A fitted model's guesses:

ML-r2SCAN+rVV10 with HSE06 band edges run on GeSeS (space group P2_1/c), hydrogen interstitial defect, optimal growth conditions for forming the defect (remark: further charges may be stable) finished: energy of defect formation with the Fermi level at the gap centre = 1.37 eV
ML-r²SCAN run on YbB2C (space group P4_2/mbc) finished: room-temperature resistivity = 45.1 μΩ·cm
ML-r²SCAN run on CaHoAgSe2S (space group P23), (111) surface (remark: 4f levels left out) finished: ionisation energy = 5.47 eV
ML-r²SCAN run on RuCu7 (space group Fm-3m) finished: B_0 = 175 GPa
ML-r2SCAN+rVV10 run on P21/c MoO2(010) on P63/mmc Co(0001), fit 2 (remark: this method failed a lab check) finished: work of separation W_sep = 2.29 J/m^2
ML-G0W0 with spin-orbit coupling run on Ba3PdSb2 (space group Pnma) finished: predicted E_gap = 0.72 eV
ML-RPBE run on Rh2RuPd(001) slab (space group P4/mmm) finished: RPBE adsorption energy of H = -0.30 eV
ML-r²SCAN run on K5YS4(001) slab (space group C2/m) finished: ionisation energy = 2.72 eV